Surrogate-model predictions

R-3m RbYS2(0001) on F-43m AlP(110) by surrogate r2SCAN+rVV10 → work of separation 0.2 J/m²
Re(0001) on a Ca3SnO(110) substrate by surrogate r2SCAN+rVV10 (remark: this method failed a lab check: work of separation) → work of separation 1.6 J/m²
Ti3Se4(10-10) on a β-MoTe2(001) substrate by surrogate r2SCAN+rVV10 → work of separation 0.9 J/m²
cubic TaN(100) on a Cs2HgO2(001) substrate by surrogate r2SCAN+rVV10 (remark: this method failed a lab check: work of separation) → work of separation 0.5 J/m²
ScSb(100) on a MgSiAs2(101) substrate by surrogate r2SCAN+rVV10 (remark: this method failed a lab check: work of separation) → work of separation 0.8 J/m²